Surrogate-model predictions

At the ML-r2SCAN level, the -2 state of Lu_Si + V_Si complex in 3C-SiC shows a migration barrier of 4.19 eV.
At the ML-r2SCAN level, interstitial Mo [+2] in ZrO2 (tetragonal) shows a diffusion barrier of 2.01 eV.
According to surrogate r2SCAN, the interstitial Nb atom [+3] in garnet Y3Al5O12 has an energy barrier for diffusion (excluding formation) of 1.28 eV.
At the ML-predicted r2SCAN level, interstitial Au [-1] in zinc-blende ZnSe shows a migration barrier of 0.73 eV.
According to surrogate r2SCAN, the +1 state of interstitial Ga atoms in bixbyite In2O3 has a migration energy of 1.18 eV.